{"compound": "V₂Mg₂CuO₈", "space_group": "C2/c", "system": "(100) facet", "method": "ML-r²SCAN", "VBM depth below vacuum [eV]": 7.26}
{"compound": "orthorhombic Ba₅Sb₄ (100)/trigonal BeF₂ (101̄1)", "method": "ML-r2SCAN+rVV10 with HSE06 band edges", "valence band step from the substrate to the film [eV]": 7.04}
{"compound": "InCu₄Sr", "space_group": "F4̄3m", "system": "(100) facet", "method": "ML-r²SCAN", "γ_surf [J/m^2]": 0.95}
{"compound": "Nd3Cu2Au4", "space_group": "C2/m", "method": "ML-r²SCAN", "E_form [eV atom⁻¹]": -0.68}
{"compound": "In₃Sc₂La", "space_group": "P4/mmm", "system": "(101) facet", "method": "ML-r²SCAN", "γ_surf [J/m^2]": 1.04}
{"compound": "Ni5AlSi2", "space_group": "Pbam", "system": "(110) surface", "method": "ML-r²SCAN", "γ_surf [J/m^2]": 1.91}
{"compound": "RuScRa₂O₆", "space_group": "Fm3̄m", "method": "ML-r²SCAN", "remark": "without LO-TO splitting", "top zone-centre optical mode [cm^-1]": 719}
{"compound": "amorphous Ti53Y24Zr23 oxide", "method": "ML-r²SCAN", "remark": "a learned potential made the glass", "ε(0)": 25.4}
{"compound": "MgIn on diamond(001)", "method": "ML-r²SCAN", "interface energy [J/m^2]": 3.91}
{"compound": "Pd₉Cr₂As", "space_group": "I4mm", "method": "ML-r²SCAN", "E_form [eV atom⁻¹]": -0.19}
{"compound": "Co₂Mn₂SrGe₃", "space_group": "P4mm", "method": "ML-r²SCAN", "E_form [eV atom⁻¹]": -0.29}
{"compound": "amorphous Al46Ti29Si25 oxide", "method": "ML-r2SCAN+rVV10", "remark": "a learned potential made the glass", "Young's modulus [GPa]": 111}